Estimated by a model fitted to DFT

ML-r²SCAN+rVV10 gives Fm-3m Pt(111) on Fd-3m YIr2(111) a work of separation of 4.7 J/m². ML-r²SCAN+rVV10 gives the tetragonal PdHg(111)/tetragonal Cr5B3(001) interface a work of separation of 3.5 J/m². ML-r²SCAN+rVV10 predicts that the hexagonal YGa2(11-20)/cubic Mo3Si(100) interface has a work of separation of 3.4 J/m². ML-r²SCAN+rVV10 predicts that the cubic BP(110)/trirutile-type MgTa2O6(100) interface has a work of separation of 2.7 J/m². ML-r²SCAN+rVV10 gives the tetragonal Mo5Si3(100)/hexagonal Zn(10-10) interface a work of separation of 3.3 J/m². ML-r²SCAN+rVV10 gives the ReB2(11−20) (rhenium diboride type)/Ce(001) interface (remark: this method has passed no lab check, and failed one on pairs that react) a work of separation of 4 J/m². ML-r²SCAN+rVV10 predicts that the orthorhombic Mo2C(010)/trirutile MgSb2O6(101) interface (remark: this method failed a lab check: work of separation) has a work of separation of 2.8 J/m². ML-r²SCAN+rVV10 predicts that the tetragonal Cu2CdSiTe4(110)/cubic PbF2(110) interface has a work of separation of 0.5 J/m². ML-r²SCAN+rVV10 predicts that P63/mmc RhTe(10-10) on Cmc21 ZrGeTe4(010) (remark: this method failed a lab check: work of separation) has a work of separation of 0.5 J/m². ML-r²SCAN+rVV10 predicts that the tetragonal MoB(001)/hexagonal MoP(0001) interface has a work of separation of 5.7 J/m². ML-r²SCAN+rVV10 predicts that I41/amd Sn(110) on Pnnm FeP2(010) (remark: this method failed a lab check: work of separation) has a work of separation of 1.5 J/m². ML-r²SCAN+rVV10 predicts that the tetragonal ZnSnP2(100)/tetragonal BaHfN2(001) interface has a work of separation of 1.1 J/m². ML-r²SCAN+rVV10 gives the trigonal SiTe2(0001)/tetragonal InGaSb2(100) [zincblende (110)] interface (remark: this method failed a lab check: work of separation) a work of separation of 0.2 J/m². ML-r²SCAN+rVV10 predicts that the Y-terminated YB2(11−21) (aluminium diboride type)/Cu3Au(111) interface (remark: this method has passed no lab check, and failed one on pairs that react) has a work of separation of 2.3 J/m². ML-r²SCAN+rVV10 predicts that I-42d CuInSe2(101) on F-43m LuNiSb(110) has a work of separation of 1.5 J/m². ML-r²SCAN+rVV10 predicts that Pm-3m Ni3Si(111) on P63/mmc Ta4AlC3(0001) has a work of separation of 5 J/m². ML-r²SCAN+rVV10 predicts that the TiAl3-type NbGa3(001)/C49 ZrSi2(010) interface has a work of separation of 4.2 J/m². ML-r²SCAN+rVV10 gives the face-centered cubic Rh(100)/WC-type ZrTe(10-10) interface a work of separation of 2.5 J/m². ML-r²SCAN+rVV10 gives the orthorhombic ScSi(010)/tetragonal CuInS2(110) interface (remark: this method failed a lab check: work of separation) a work of separation of 1.7 J/m². ML-r²SCAN+rVV10 gives the hexagonal Ti(10-11)/rhombohedral RbLaO2(10-14) interface (remark: this method failed a lab check: work of separation) a work of separation of 1.5 J/m². ML-r²SCAN+rVV10 predicts that C2/m Sr2Ru3O10(10-1) on Cmcm ZrSi2(010) has a work of separation of 4.9 J/m². ML-r²SCAN+rVV10 predicts that the tetragonal NbRu(101)/3C-Ag(110) interface has a work of separation of 2.6 J/m². ML-r²SCAN+rVV10 gives the monoclinic TaAs2(20-1)/CsCl-type VTc(111) interface a work of separation of 3.5 J/m². ML-r²SCAN+rVV10 predicts that P63/mmc BN(0001) on R-3m CuRhO2(01-12) has a work of separation of 0.6 J/m². ML-r²SCAN+rVV10 predicts that the chalcopyrite CuAlTe2(110)/cubic Cs2PtCl6(100) interface has a work of separation of 0.1 J/m². ML-r²SCAN+rVV10 predicts that the RuO2(110) (rutile type)/Tl(0001) interface (remark: this method has passed no lab check, and failed one on pairs that react) has a work of separation of 1.4 J/m². ML-r²SCAN+rVV10 predicts that the ReB2(10−10) (rhenium diboride type)/Y(0001) interface (remark: this method has passed no lab check, and failed one on pairs that react) has a work of separation of 4 J/m². ML-r²SCAN+rVV10 gives the hexagonal Hf5Ge3(10-11)/CsCl-type TiTc(111) interface a work of separation of 4.4 J/m². ML-r²SCAN+rVV10 gives the β-Co(111)/cubic GeTe(110) interface (remark: this method failed a lab check: work of separation) a work of separation of 1.9 J/m². ML-r²SCAN+rVV10 predicts that Pm-3m SmRh(100) on Fm-3m NaCl(100) (remark: this method failed a lab check: work of separation) has a work of separation of 0.6 J/m². ML-r²SCAN+rVV10 predicts that P63/mmc CuScO2(11-20) on Pm-3m SrTiO3(100) has a work of separation of 1.6 J/m². ML-r²SCAN+rVV10 predicts that R-3m PtCoO2(01-12) on Cmcm HfSi2(010) has a work of separation of 3.4 J/m².